Rough figures, taken from calculations and perturbed at random.

The predicted binding energy (positive if they attract) (between neutral defects) for a germanium dopant on an aluminum site neighboring the hydrogen interstitial (Ge$_{Al}$–H$_{i}$) in corundum (aluminum(III) oxide), using approximate HSE06, is 2.7 eV.
The value we adopt for the approximate HSE06 binding energy (positive if they attract) (between neutral defects) of an indium dopant on a zinc site neighboring the hydrogen interstitial (In$_{Zn}$–H$_{i}$) in zincite (zinc monoxide) is about -0.20 eV.
In this work, the binding energy (positive if they attract) (between neutral defects) for the hydrogen interstitial neighboring an oxygen self-interstitial (H$_{i}$–O$_{i}$) in hafnium(IV) oxide (Pca2$_{1}$) at the approximate HSE06 level is about 3.53 eV.
For the binding energy (positive if they attract) (between neutral defects) of Li on Mg's site next to Na on Mg's site in MgO (Fm-3m), approximate HSE06 yields 0.41 eV.
In the approximate HSE06 description of Cl on S's site next to a vacancy of Mo in 2H-MoS2 (P63/mmc), the binding energy (positive if they attract) (between neutral defects) is about 1.9 eV.
Going by approximate HSE06, the binding energy (positive if they attract) (between neutral defects) for a beryllium dopant on an indium site neighboring a magnesium dopant on an indium site (Be$_{In}$–Mg$_{In}$) in ZB indium monophosphide should be about 0.06 eV.
As for an indium dopant on a zinc site neighboring a zinc-site vacancy (In$_{Zn}$–V$_{Zn}$) in sphalerite zinc monoselenide, the binding energy (positive if they attract) (between neutral defects) with approximate HSE06 comes out at about 2.18 eV.
With exchange and correlation described by approximate HSE06, the binding energy (positive if they attract) (between neutral defects) for a chlorine dopant on a sulfur site neighboring the hydrogen interstitial (Cl$_{S}$–H$_{i}$) in 2H-moly disulfide is about 0.5 eV.
The approximate HSE06 prediction for the binding energy (positive if they attract) (between neutral defects) of a substitutional germanium impurity neighboring a substitutional selenium impurity (Ge$_{Si}$–Se$_{Si}$) in diamond cubic elemental silicon (Fd-3m) is about -0.14 eV.
Using approximate HSE06, we find that the binding energy (positive if they attract) (between neutral defects) for a carbon dopant on an oxygen site neighboring a chlorine dopant on an oxygen site (C$_{O}$–Cl$_{O}$) in β-gallium sesquioxide is 0.47 eV.
This section concerns an aluminum dopant on an indium site neighboring a gallium dopant on an indium site (Al$_{In}$–Ga$_{In}$) in bixbyite diindium trioxide, whose binding energy (positive if they attract) (between neutral defects) in approximate HSE06 is -0.39 eV.
The binding energy (positive if they attract) (between neutral defects) obtained with approximate HSE06 for a substitutional nitrogen impurity neighboring a substitutional tin impurity (N$_{C}$–Sn$_{C}$) in cubic diamond (carbon) is about 0.89 eV.
Within approximate HSE06, the binding energy (positive if they attract) (between neutral defects) for a carbon dopant on a nitrogen site neighboring an indium dopant on a gallium site (C$_{N}$–In$_{Ga}$) in wurtzite gallium mononitride comes to 0.07 eV.
